(105) Br$_5$ClTl$_2$V surface (space group I4mm), from the bulk band edges / ML-r²SCAN+U / ionisation energy: 6.53 eV
La0.5Bi0.5AlO3/LaGaO3 on Ba0.5Pb0.5TiO3(001) / an ML model of a dielectric-dependent hybrid + spin-orbit coupling (remark: this method failed a lab check) / conduction band step from La$_{0.5}$Bi$_{0.5}$AlO$_3$ to LaGaO$_3$: 1.08 eV
film of As (0001) (R$\bar{3}$m) on Ge (110) (Fd$\bar{3}$m), coincidence cell 2 / ML-r²SCAN+rVV10 (remark: this method failed a lab check) / work per unit area to separate the interface into two free surfaces: 0.69 J/m2
Cu63Pt (space group P42/n) / ML-r²SCAN / formation energy per atom: 0.00 eV/atom